## Be1 Mo1 N6 P2 Y1 [R-3, #148]
ML-HSE06 hybrid DFT results
predicted bandgap energy: 1.93 eV

## C13H14Cl2N2Zn [P21/m, #11]
ML-HSE06 hybrid DFT results
predicted bandgap energy: 4.20 eV

## Co1 O4 Ra2 [I4/mmm, #139]
ML-HSE06 hybrid DFT results
predicted bandgap energy: 0.44 eV

## Bi23 O37 Ru1 [P1, #1]
ML-HSE06 hybrid DFT results
predicted bandgap energy: 2.29 eV

## BiAsO2S [P-1]
ML-G0W0 with spin-orbit coupling results
predicted bandgap energy: 2.61 eV

## B4 Cr4 Ga1 W1 [Pmm2, #25]
ML-HSE06 hybrid DFT results
predicted bandgap energy: 0.00 eV

## CsPaI4Br2 [I-4]
ML-HSE06 hybrid DFT results
predicted bandgap energy: 2.52 eV

## tribasic sodium phosphate (Na3PO4) [I-42m, #121]
ML-HSE06 hybrid DFT results
predicted bandgap energy: 5.80 eV